Estimates, from a fitted model

ML-estimated thermal conductivity λ [W/(m K)]
cubic cadmium mercury telluride Cd$_{0.85}$Hg$_{0.15}$Te (F$\bar{4}$3m) 1.34
Eu0.9Ca0.1O 2.08
Si2.4Te0.6N3.71O0.22 11.6
CuPtCO$_{5}$ 4.85
NiSn2S4 1.61
BaMn$_{2}$Ge$_{3}$S$_{9}$ 0.99
rubidium cesium bromide Rb$_{0.8}$Cs$_{0.2}$Br 1.23
CdSiTe$_{3}$ 0.74